crystal, symmetry, case, method, remark, result
Mo₄TaS₁₀, I4/mmm, -, ML-r2SCAN+rVV10, -, enthalpy of formation -0.94 eV/atom
YSn3 on GaSb(001), -, -, ML-r²SCAN, -, interface energy per unit area 0.04 J m-2
V2Ag6Te3Se2S3, Pnma, -, ML-r2SCAN+rVV10, -, bulk modulus K 26.0 GPa
Tl2Hg2ZrSe5, Fdd2, -, ML-HSE, -, predicted Eg 1.83 eV
"InGaAs (75% In)/GaAsSb (93.75% Sb), pseudomorphic on InAs(001)", -, -, ML-HSE06+SOC, this method failed a lab check, band offset CBM(GaAs₀.₀₆₂₅Sb₀.₉₃₇₅) − CBM(In₀.₇₅Ga₀.₂₅As) 0.80 eV
CdInTe₇Pt₃, Pbca, -, ML-r2SCAN+rVV10, -, bulk modulus K 62 GPa
fcc Sc, -, dilute Mn impurity, ML-r²SCAN, -, solution energy relative to the elemental solute 0.22 eV
wurtz-stannite CdAg₂SiS₄, -, calculated at 300 K, ML-r²SCAN, -, lattice thermal conductivity κl in the absence of isotopic disorder 0.74 W/mK